# Learned estimates of DFT results

Q: What does ML-r2SCAN+rVV10 give for the (211) face of Ca5ZrHf4O15 in P4?
A: The surface energy is 1.66 J/m².

Task: estimate the ML-r2SCAN+U result for the (001) face of RhCoSb2O6 in P2_1/c.
Answer: surface energy 0.57 J/m²

Task: estimate the ML-r²SCAN result for the (11-22) face of Y5Ho5Zr3Ti3N16 in P3m1.
Answer: surface energy 1.69 J/m²

Task: estimate the ML-r²SCAN result for the (211) face of Cu2GaBS4 in I-42m.
Answer: surface energy 0.50 J/m²

Task: estimate the ML-r²SCAN result for the (11-20) face of Mg3Cd3Ga6Se3S11 in P3m1.
Answer: surface energy 0.56 J/m²

Q: What does ML-r2SCAN+rVV10 give for the (132) face of Sr3CdIn6Sn4 in Immm?
A: The surface energy is 0.58 J/m².

Q: What does ML-r2SCAN+rVV10 give for the (101) face of K2Sc2Bi2S in I4/mmm?
A: The surface energy is 0.54 J/m².

Q: What does ML-r2SCAN+rVV10 give for the (01-18) face of aluminum sulfide in R-3m?
A: The surface energy is 0.48 J/m².

Q: What does ML-r²SCAN give for the (001) face of Hf3ScTi2Ni6 in Amm2?
A: The surface energy is 1.89 J/m².

Task: estimate the ML-r²SCAN result for the (100) face of TaZn3 in I4/mmm.
Answer: surface energy 2.01 J/m²

Q: What does ML-r2SCAN+rVV10 give for the (001) surface of ZnGaSe2 in Pmn21?
A: The surface energy is 0.48 J/m².

Q: What does ML-GGA-PBEsol give for the (053) face of CrIrTe in Amm2?
A: The surface energy is 0.75 J/m².

Q: What does ML-r²SCAN give for the (10-10) surface of Y3Mg2Rh3 in P63/mcm?
A: The surface energy is 1.15 J/m².

Q: What does ML-r²SCAN give for the (001) face of HfSiPO2N3 in P-4m2?
A: The surface energy is 1.73 J/m².

Task: estimate the ML-r2SCAN+rVV10 result for the (110) surface of CsSbTe2 in C2/c.
Answer: surface energy 0.19 J/m²

Task: estimate the ML-r2SCAN+rVV10 result for the (10-10) face of Rh4Ni3 in P6_3/m.
Answer: surface energy 2.67 J/m²